Learned estimates of DFT results for real and hypothetical materials:

Pm5Ti2Zn3Cu2Au3 in P63/mmc by ML-r²SCAN → dip reflectivity R_dip 48.9 %
hexagonal Nb4C2BiP in P-6m2, #187 by ML-r²SCAN → bulk modulus (K) 182 GPa
trigonal SrMn5As3 in P-3m1, #164 by ML-r²SCAN → ρλ along the worst axis 92 ×10⁻¹⁶ Ω m²
monoclinic ZnSb2F8 in C2/m, #12 by ML-r2SCAN+rVV10 and r2SCAN → ⟨ħω_LO⟩ 44.9 meV
amorphous 66.7In2O3-25ZnO-8.3SnO2 (mol%) by ML-r2SCAN+rVV10 (remark: a learned potential made the glass) → bond length (mean) 2.136 Å
triclinic Na2TiSi6O15 in P-1, #2 by ML-r²SCAN → V/N 12.3 A^3/atom
Sn3(PO4)F3 in P1 by ML-r²SCAN → IR intensity of the most intense mode 1152 km/mol
tetragonal ordered Zr0.5Ti0.5Mg2 in P4/mmm, #123 by ML-r²SCAN → optical reflectivity R at 633 nm 61.2 %